In place of calculations or measurements, all entries below give a machine-learned model's estimate of what the named method would yield. Some random noise has been added.

We report the surrogate HSE06 pair binding strength (energy by which the neutral pair lies below its separate neutral constituents) for the first-neighbour pair formed by one Hf atom in an interstitial position and one Ge atom in place of a host Si atom in silicon as 0.2 eV.
We report the surrogate HSE06 total binding energy (neutral cluster relative to all its separate neutral parts, positive if bound) for a vacancy whose nearest neighbours include two Te and one Mg in silicon as 7.9 eV.
Surrogate HSE06 neutral complex binding energy for the F_i defect paired with a single Ag atom replacing Ge at nearest-neighbour distance in SiGe, ordered as zinc blende (the real alloy is random): about 1.0 eV.
The predicted pair binding energy for the As_Ge substitutional defect with the Sr-on-Ge substitution as its nearest neighbour in SiGe (remark: all defects neutral), using surrogate HSE06, is 1.0 eV.
